Machine-learning estimates, not calculations

Ge-I, interstitial nickel atom paired with an interstitial hydrogen atom | estimated HSE06 hybrid DFT | binding energy (positive if they attract) (between neutral defects): 0.47 eV
c-Si, interstitial nickel atom paired with a monovacancy | ML-predicted HSE06 hybrid DFT | binding energy (positive if they attract) (between neutral defects): 1.33 eV
zinc blende GaSb (space group F-43m), zinc replacing gallium paired with germanium replacing gallium | ML-predicted HSE06 hybrid DFT | binding energy (positive if they attract) (between neutral defects): 0.98 eV
zinc-blende GaAs (space group F-43m), O on As's site next to Ti on Ga's site | ML-estimated HSE06 hybrid DFT | binding energy (positive if they attract) (O_As(0) + Ti_Ga(0) → O_As–Ti_Ga(0)): 0.94 eV
monoclinic ZrO2, interstitial nickel atom paired with indium replacing zirconium | estimated HSE06 hybrid DFT | binding energy (positive if they attract) (In_Zr(-1) + Ni_i(-1) → In_Zr–Ni_i(-2)): 0.29 eV
periclase (MgO), interstitial nickel atom paired with carbon replacing oxygen | ML-estimated HSE06 hybrid DFT | binding energy (positive if they attract) (C_O(-1) + Ni_i(+1) → C_O–Ni_i(0)): 1.96 eV
β-Ga2O3 (space group C2/m), zinc replacing gallium paired with rhenium replacing gallium | ML-predicted HSE06 hybrid DFT | binding energy (positive if they attract) (Fermi level at the conduction band's bottom): 0.1 eV
α-Al2O3 (space group R-3c), S on O's site next to Y on Al's site | surrogate HSE06 hybrid DFT | binding energy (positive if they attract) (S_O(+4) + Y_Al(0) → S_O–Y_Al(+4)): 1.23 eV